# ML estimates for known or invented materials

Calculations on InAlAs2 with an a-ZrO2 overlayer with ML-r2SCAN with hybrid band edges (remark: a learned potential made the glass; this method failed a lab check) yield a CBO (ZrO2 − InAlAs2) of 1.28 eV.

With ML-r2SCAN with hybrid band edges, we obtain for 4H-SiC with an a-Al0.8La0.2O1.09N0.27 overlayer (remark: a learned potential made the glass; this method failed a lab check) a CBO (Al0.8La0.2O1.09N0.27 − 4H-SiC) of 0.80 eV.

With ML-r2SCAN with hybrid band edges, we obtain for 4H-SiC with an a-Sc0.6Si0.4O1.46N0.16 overlayer (remark: a learned potential made the glass; this method failed a lab check) a CBO (Sc0.6Si0.4O1.46N0.16 − 4H-SiC) of 1.44 eV.

Calculations on amorphous Ti0.8Hf0.2O2 on GaSb with ML-r2SCAN with hybrid band edges (remark: a learned potential made the glass; this method failed a lab check) yield a CBO (Ti0.8Hf0.2O2 − GaSb) of 0.92 eV.

With ML-r2SCAN with hybrid band edges, we obtain for amorphous Ti0.8Hf0.2O2 on SiGe (remark: a learned potential made the glass; this method failed a lab check) a CBO (Ti0.8Hf0.2O2 − SiGe) of 0.60 eV.

With ML-r2SCAN with hybrid band edges, we obtain for 4H-SiC with an a-Ga0.7Y0.3O1.5 overlayer (remark: a learned potential made the glass; this method failed a lab check) a CBO (Ga0.7Y0.3O1.5 − 4H-SiC) of -0.54 eV.

Calculations on 4H-SiC with an a-Mg0.8Si0.2O1.2 overlayer with ML-r2SCAN with hybrid band edges (remark: a learned potential made the glass; this method failed a lab check) yield a CBO (Mg0.8Si0.2O1.2 − 4H-SiC) of 0.67 eV.

With ML-r2SCAN with hybrid band edges, we obtain for Si with an a-Al0.7Sc0.3O1.29N0.14 overlayer (remark: a learned potential made the glass; this method failed a lab check) a CBO (Al0.7Sc0.3O1.29N0.14 − Si) of 1.56 eV.

With ML-r2SCAN with hybrid band edges, we obtain for amorphous Mg0.7La0.3O1.15 on GaN (remark: a learned potential made the glass; this method failed a lab check) a CBO (Mg0.7La0.3O1.15 − GaN) of 1.32 eV.

With ML-r2SCAN with hybrid band edges, we obtain for amorphous Y0.8La0.2O1.5 on monolayer WSe2 (remark: a learned potential made the glass; this method failed a lab check) a CBO (Y0.8La0.2O1.5 − WSe2) of 2.82 eV.

With ML-r2SCAN with hybrid band edges, we obtain for amorphous Si2Y2O7 on GaN (remark: a learned potential made the glass; this method failed a lab check) a CBO (Si2Y2O7 − GaN) of 2.76 eV.

Calculations on 4H-SiC with an a-Zr0.5Nb0.5O1.93N0.21 overlayer with ML-r2SCAN with hybrid band edges (remark: a learned potential made the glass; this method failed a lab check) yield a CBO (Zr0.5Nb0.5O1.93N0.21 − 4H-SiC) of -0.40 eV.

With ML-r2SCAN with hybrid band edges, we obtain for WS2 monolayer with an a-Ga0.6Er0.4O1.09N0.27 overlayer (remark: a learned potential made the glass; this method failed a lab check; 4f levels left out) a CBO (Ga0.6Er0.4O1.09N0.27 − WS2) of 1.28 eV.

Calculations on WS2 monolayer with an a-Hf0.8Al0.2O1.9 overlayer with ML-r2SCAN with hybrid band edges, after melting in r2SCAN (remark: this method failed a lab check) yield a CBO (Hf0.8Al0.2O1.9 − WS2) of 1.94 eV.

With ML-r2SCAN with hybrid band edges, we obtain for InAlAs2 with an a-Si0.7Nb0.3O2.15 overlayer (remark: a learned potential made the glass; this method failed a lab check) a CBO (Si0.7Nb0.3O2.15 − InAlAs2) of 1.34 eV.

With ML-r2SCAN with hybrid band edges, we obtain for GaN with an a-FePrO3 overlayer (remark: a learned potential made the glass; this method failed a lab check; 4f levels left out) a CBO (FePrO3 − GaN) of 1.36 eV.

With ML-r2SCAN with hybrid band edges, we obtain for InAlAs2 with an a-Si0.6In0.4O1.71Br0.19 overlayer (remark: a learned potential made the glass; this method failed a lab check) a CBO (Si0.6In0.4O1.71Br0.19 − InAlAs2) of 0.50 eV.

With ML-r2SCAN with hybrid band edges, we obtain for Ge with an a-B2Hf2O7 overlayer (remark: a learned potential made the glass; this method failed a lab check) a CBO (B2Hf2O7 − Ge) of 3.33 eV.

With ML-r2SCAN with hybrid band edges, we obtain for amorphous GaTmO3 on monolayer WSe2 (remark: a learned potential made the glass; this method failed a lab check; 4f levels left out) a CBO (GaTmO3 − WSe2) of 1.07 eV.

Calculations on Ge with an a-Al0.7Ge0.3O1.2N0.3 overlayer with ML-r2SCAN with hybrid band edges (remark: a learned potential made the glass; this method failed a lab check) yield a CBO (Al0.7Ge0.3O1.2N0.3 − Ge) of 1.83 eV.

With ML-r2SCAN with hybrid band edges, we obtain for GaN with an a-GaPO4 overlayer (remark: a learned potential made the glass; this method failed a lab check) a CBO (GaPO4 − GaN) of 2.80 eV.

Calculations on 4H-SiC with an a-Nd0.5Ge0.5O1.5N0.17 overlayer with ML-r2SCAN with hybrid band edges (remark: a learned potential made the glass; this method failed a lab check; 4f levels left out) yield a CBO (Nd0.5Ge0.5O1.5N0.17 − 4H-SiC) of 0.24 eV.

Calculations on InP with an a-Mg0.6Zr0.4O1.4 overlayer with ML-r2SCAN with hybrid band edges (remark: a learned potential made the glass; this method failed a lab check) yield a CBO (Mg0.6Zr0.4O1.4 − InP) of 2.46 eV.

With ML-r2SCAN with hybrid band edges, we obtain for Ge with an a-Si0.8Al0.2O1.9 overlayer (remark: a learned potential made the glass; this method failed a lab check) a CBO (Si0.8Al0.2O1.9 − Ge) of 4.38 eV.